Estimates, from a fitted model

Meanwhile, the ML-estimated elastic modulus E of Lu₂Se₃ (lutetium(III) selenide) is 100 GPa.
The ML-estimated Young's modulus of Dy₂Si₂S₇ (space group No. 12) is 62 gigapascals.
In the case of Na₂BH₆N, the room-temperature ML-estimated Young's modulus is 25 gigapascals.